Within ML-r²SCAN+rVV10, Ru(0001) on HfC(001) (rock salt structure) is found to have an interfacial distance of 1.95 Å. Within ML-r²SCAN+rVV10, Ga(010) deposited on Nb-ended 211 MAX-structured Nb2AlC(0001) is found to have an interfacial distance of 2.13 Å. Within ML-r²SCAN+rVV10, Au(111) deposited on Hf-ended orthorhombic perovskite-structured SrHfO3(010) is found to have an interfacial distance of 2.39 Å. Pd(001) on NiSi2(110) (fluorite structure) was studied in ML-r²SCAN+rVV10, where its interfacial distance equals 1.71 Å. Pb(111) on KCl(001) (rock salt structure) was studied in ML-r²SCAN+rVV10, where its interfacial distance equals 3.63 Å. Pd(001) deposited on Fe2P-structured Pd2Si(11−21) was studied in ML-r²SCAN+rVV10, where its interfacial distance equals 1.60 Å. Pd(001) deposited on rock salt-structured CaO(001) was studied in ML-r²SCAN+rVV10, where its interfacial distance equals 2.44 Å. Au(001) deposited on rhombohedral trifluoride-structured AlF3(11−20) was studied in ML-r²SCAN+rVV10, where its interfacial distance equals 2.69 Å. Within ML-r²SCAN+rVV10, Ni(001) on TiSi-ended Ti5Si3(0001) (Mn5Si3 structure) is found to have an interfacial distance of 1.50 Å. Within ML-r²SCAN+rVV10, Hf(0001) on Mo2N(001) (anti-anatase structure) is found to have an interfacial distance of 2.02 Å. In(101) deposited on Pd-ended delafossite-structured PdCoO2(0001) was studied in ML-r²SCAN+rVV10, where its interfacial distance equals 2.11 Å. Cu(001) deposited on fluorite-structured SrF2(111) was studied in ML-r²SCAN+rVV10, where its interfacial distance equals 2.30 Å.